{"compound": "BaScVCrO6", "space_group": "P1", "method": "ML-r2SCAN+U", "predicted bandgap [eV]": 1.38}
{"compound": "monoclinic MoO2(010)/bcc Mo(110) interface", "method": "ML-r2SCAN+rVV10", "remark": "this method failed a lab check", "work per unit area to separate the interface into two free surfaces [J m⁻²]": 3.45}